Calculated results with some random noise added

approximate HSE06 gives substitutional F on the O sublattice next to La replacing a Hf atom in HfZrO4 in Pc (an ordered alloy) an energy lowering upon pairing, F_O(0) + La_Hf(-1) → F_O–La_Hf(-1) of 0.77 eV. approximate r2SCAN gives Co migration by the interstitial mechanism in SnO in P4/nmm (tetragonal, charge +1, unpaired electrons: 2) a diffusion barrier (within the (0 0 1) plane) of 0.52 eV. approximate HSE06 predicts that the Ca_Al-Hf_Al pair in α-Al2O3 in R-3c has a binding energy with the Fermi level at mid-gap of 0.77 eV. approximate HSE06 gives diffusion of interstitial vanadium in C in Fd3̄m (diamond-cubic, neutral charge state, unpaired electrons: 1) a migration barrier (in all three dimensions) of 1.86 eV. approximate HSE predicts that the complex formed by a magnesium substitutional on silicon and a vanadium substitutional on silicon in 4H-SiC has a (2−/−) charge transition level above the VBM of 1.88 eV. approximate HSE06 predicts that Al on Zr's site next to Mg on Zr's site in m-ZrO2 (remark: the host may rearrange around Al_Zr–Mg_Zr(+1); the host may rearrange around Al_Zr–Mg_Zr(0)) has a depth of the +1/0 level below the CBM of 4.7 eV. approximate HSE06 predicts that a complex of Fe on the Ga site and Sc in place of one Ga atom in wurtzite GaN has a location of ε(+1/0) above the valence band edge of 0.26 eV. approximate HSE06 predicts that a vacancy of Cu next to a vacancy of O in cuprite Cu2O has a binding energy (positive if they attract) (Fermi level at mid-gap) of -0.68 eV. approximate HSE06 predicts that Lu occupying one Hf site adjacent to Y occupying one Hf site in monoclinic HfO2 in P21/c (remark: the host may rearrange around Lu_Hf–Y_Hf(+2); the host may rearrange around Y_Hf(+1)) has a pair binding energy (Lu_Hf(+1) + Y_Hf(+1) → Lu_Hf–Y_Hf(+2)) of 1.33 eV.